Task: estimate the ML-DFT (r2SCAN) result for Y4Os7Ge6 in Im-3m.
Answer: universal anisotropy index A^U 0.054

Task: estimate the ML-r2SCAN+rVV10 result for NaAl2Bi2Se2Cl9 in I-4.
Answer: universal anisotropy index A^U 0.62

Task: estimate the ML-r2SCAN+U result for NiGdO₂ in P2₁/m.
Answer: universal anisotropy index A^U 3.6

Task: estimate the ML-DFT (r2SCAN) result for AgNi₆La₁₂ in Im3̄.
Answer: universal anisotropy index A^U 0.193

Q: What does ML-DFT (r2SCAN) give for NiIn₄Sc₅ in P4/mmm?
A: The universal anisotropy index A^U is 0.98.

Task: estimate the ML-DFT (r2SCAN) result for Nb₂SrO₆ in P3̄1m.
Answer: universal anisotropy index A^U 1.61

Task: estimate the ML-DFT (r2SCAN) result for Nb2Fe6ReSi3P in P63/mmc.
Answer: universal anisotropy index A^U 0.125

Task: estimate the ML-DFT (r2SCAN) result for ZrSc₃Sb₄ in Cmmm.
Answer: universal anisotropy index A^U 1.00